CuAl/4H-SiC (0001) interface; ML-r2SCAN; interfacial energy: 1.99 J/m2
Ga₂W₅C₃ in R-3m, (01-12) slab; ML-r2SCAN; E_surf: 1.76 J/m2
CrDyB₄ in P2₁/c; ML-r2SCAN; formation energy: -0.66 eV/atom
C₆H₆N₄S₂ in P4mm, (0 0 1) slab, from the bulk band edges; ML-HSE06; valence band maximum below the vacuum level: 6.15 eV
Sc₃Al₃Gd₁₀O₂₄ in R3; ML-r2SCAN; predicted bandgap: 4.22 eV
junction between Si₀.₇₈₁₂₅Ge₀.₂₁₈₇₅ and Si grown on Si₀.₂₅Ge₀.₇₅(001); ML-HSE06 with spin–orbit coupling (remark: this method failed a lab check); valence band step from the second layer to the first layer: 0.10 eV
MoC in P-6m2, (10-12) slab; ML-RPBE; N adsorption energy (RPBE): -1.24 eV
aluminum hafnium scandium zirconium oxide glass (Al₀.₃₇Hf₀.₃₃Sc₀.₂₁Zr₀.₀₉O₁.₇₁); ML-r²SCAN+rVV10 (remark: a learned potential made the glass); density: 5.97 g cm⁻³
junction between Ba₀.₅Ca₀.₅Hf₀.₂₅Sn₀.₇₅O₃ and NaTaO₃ grown on KTa₀.₅Nb₀.₅O₃(001); an ML model of a dielectric-dependent hybrid with spin–orbit coupling (remark: this method failed a lab check); valence band step from the second layer to the first layer: -0.45 eV
S-Te-P-Si glass (40 at.% Te, 4 at.% P and 4 at.% Si, balance S); ML-r²SCAN+rVV10 (remark: a learned potential made the glass); formation energy: 0.02 eV/atom
S-Ge-As glass (20 at.% Ge and 4 at.% As, balance S); ML-r²SCAN+D3 (remark: a learned potential made the glass); formation energy: -0.15 eV/atom
Zn₃Mg₈PbTe₁₂ in P1, (0 0 1) slab, from the bulk band edges; ML-r²SCAN+rVV10; valence band maximum below the vacuum level: 5.62 eV
Ni3Sn4 on InAlP2(001); ML-r²SCAN with HSE06 band edges (remark: this method failed a lab check); barrier height ΦBn: 1.20 eV
AlGa₂IrSc₃Ge₂ in Amm2; ML-r2SCAN; G: 77 GPa
ThHf₁₀Ge₆B in P4mm, (1 1 0) slab; ML-r2SCAN; work function: 4.06 eV
ZrOs₂/GaSb (001) interface; ML-r²SCAN with HSE06 band edges (remark: this method failed a lab check); barrier height ΦBn: 0.35 eV
WFe₂O₆ in P4₂/mnm, W self-interstitial (Wᵢ), at the allowed chemical potentials that minimize its formation energy; ML-r²SCAN with HSE06 band edges (remark: further charges may be stable); ΔHf (EF = E_VBM + Eg/2): -1.02 eV
C3H6ClN3 in P21/c; ML-GW (G₀W₀@r²SCAN); predicted bandgap: 7.06 eV
Pb₂Ti₅C₃F₂ in I4mm, (1 1 0) slab; ML-r2SCAN; work function: 3.82 eV
Ta-Nb-Ge-O glass (cation ratio Ta:Nb:Ge = 80:11:9); ML-r²SCAN+rVV10 (remark: a learned potential made the glass); density: 6.81 g cm⁻³
TcAuLi₂O₆ in C2/m; ML-r2SCAN; valence-band hole effective mass: 2.75 m0
ScSrSi₄N₇ in P6₃mc, (11-20) slab; ML-r2SCAN; valence band maximum below the vacuum level: 5.88 eV
NiSn2Ge2PtSe6 in P1; ML-r²SCAN+rVV10; formation energy: -0.38 eV/atom
FeZn13 on Si(001); ML-r²SCAN with HSE06 band edges (remark: this method failed a lab check); barrier height ΦBn: 0.51 eV